Estimates from a network trained on simulations for possibly hypothetical materials (not simulated directly).

With ML-HSE06, we obtain for C12H8N2O9P2VZn2 [P-1] a predicted band gap E_g of 3.21 eV.
With ML-HSE06, we obtain for PbBa2Cl6 [P-31m] a predicted band gap E_g of 5.22 eV.
Calculations on ReTaBaNaSe6 [P4/nmm] with ML-HSE06 yield a predicted band gap E_g of 0.77 eV.
Calculations on Ag2Li3F4 [P-3m1] with ML-HSE06 yield a predicted band gap E_g of 0.00 eV.